Estimates, from a fitted model

ML-estimated elastic constant C33 [GPa]
MnO3Tl 245
LiN6 31.7
MgO3Pb 203
MnTa3 334
Mn2.58Sn1.42 141
DyH3S3 71
MnClF 70
Zn0.3Cd0.7O 200
Ti0.97O0.03Al1.97 209
Al0.47Sc0.53As 105
CaMg1.2Sn0.8 73
Rb2PbF4 40.2
HoAl2Ni2C 232
tetragonal CdClF (No. 129) 63
BiF4Rb 55
CCa4O18Si6 176
Hf0.056Mg0.0554Al0.888Zn0.0006N 334
In0.2Cr1.8S3 127
tetragonal CaFI (No. 129) 19.8
hexagonal CMo (No. 187) 872